The ML-estimated static dielectric constant of SiS₆PbSe equals 12.6.